compound, symmetry, functional, shear modulus [GPa]
Ac4ZrO8, C2/m, ML-r2SCAN+U+rVV10, 43.6